{"compound": "Ca₃Y₂O₅(O₂)", "space_group": "No. 12", "method": "ML-HSE06, on the structure from r2SCAN", "ion-clamped dielectric constant from the HSE06 hybrid functional": 3.4}
{"compound": "Ni₂RhP (310)", "space_group": "No. 82", "method": "ML-r²SCAN", "surface energy σ [J/m²]": 1.8}
{"compound": "aluminum(100)/1L-phosphorene", "method": "ML-r2SCAN+rVV10", "ideal work of separation (unrelaxed) [J/m²]": 0.7}
{"compound": "Hf", "space_group": "No. 194", "system": "dilute Sb impurity", "method": "ML-r²SCAN", "ΔH_sol (elemental solute reference) [eV]": -0.9}
{"compound": "K₃Pt₄Cd₄", "space_group": "No. 127", "method": "ML-r2SCAN, quasi-harmonic to first order", "average linear CTE at room temperature (r2SCAN) [10⁻⁶/K]": 17}
{"compound": "GaAs₀.₃₁₂₅P₀.₆₈₇₅–indium phosphide heterointerface on InP(001)", "method": "ML-HSE06 + spin-orbit coupling", "remark": "this method failed a lab check", "VBO (GaAs₀.₃₁₂₅P₀.₆₈₇₅ − InP) [eV]": 0.5}
{"compound": "Na₂CoF₄", "space_group": "No. 12", "method": "ML-r2SCAN+U", "effective hole mass [m_0]": 19}
{"compound": "Hf₂WS₇", "space_group": "No. 139", "method": "ML-r2SCAN+rVV10", "K_0 [GPa]": 48}
{"compound": "β-Al₀.₇₅Ga₁.₂₅O₃–β-Al₀.₅In₀.₅GaO₃ heterointerface on β-Al₀.₅Ga₁.₅O₃(001)", "method": "an ML model of a dielectric-dependent hybrid + spin-orbit coupling", "remark": "this method failed a lab check", "VBO (β-Al₀.₇₅Ga₁.₂₅O₃ − β-Al₀.₅In₀.₅GaO₃) [eV]": -0.3}
{"compound": "Cd3In2Bi2Pb12Se20", "space_group": "P-1", "method": "ML-HSE", "predicted E_gap [eV]": 0.6}
{"compound": "Hf₅Si₃/silicon(100) Schottky junction, with segregated O", "method": "ML-r2SCAN with HSE06 band edges", "remark": "this method failed a lab check", "electron barrier height [eV]": 0.3}
{"compound": "Sb", "space_group": "No. 166", "system": "dilute Al impurity", "method": "ML-r2SCAN+rVV10", "ΔH_sol (elemental solute reference) [eV]": 0.3}